Values estimated by a neural network:

Within ML-r2SCAN+rVV10 with HSE06 band edges, As on S's site in PtS2 in R-3m (remark: further charges may be stable) is found to have a donor level (1+/0) above Ev of 0.29 eV.

Within ML-HSE06, S-site N in cubic zirconium oxysulfide (remark: further charges may be stable) is found to have a donor level (1+/0) above Ev of 0.92 eV.

Cu-site Mg in CuKIn2S4 in Fmm2 was studied in ML-HSE06 (remark: further charges may be stable), where its donor level (1+/0) above Ev equals 1.98 eV.

An O monovacancy in ZnO (zinc oxide) in Fm-3m was studied in ML-DD-RSH-CAM (remark: further charges may be stable), where its donor level (1+/0) above Ev equals 3.15 eV.

Within ML-r2SCAN+rVV10 with HSE06 band edges, Mn on Hg's site in Hg3CdS4 in I-42m (remark: further charges may be stable) is found to have a donor level (1+/0) above Ev of 0.13 eV.

Sr-site La in double perovskite Sr2DyNbO6 was studied in ML-r2SCAN with HSE06 band edges (remark: further charges may be stable; 4f levels left out), where its donor level (1+/0) above Ev equals 4.35 eV.

A Br monovacancy in NbO2Br2 in P-1 was studied in ML-r2SCAN+rVV10 with HSE06 band edges (remark: further charges may be stable), where its donor level (1+/0) above Ev equals 1.47 eV.

Sn on Ge's site in GeS in Pnma was studied in ML-HSE06 (remark: further charges may be stable), where its donor level (1+/0) above Ev equals 0.08 eV.